Task: estimate the ML-r2SCAN+rVV10 result for LaPbTlBr6 [No. 156].
Answer: hole mass (along c) 1.73 m_e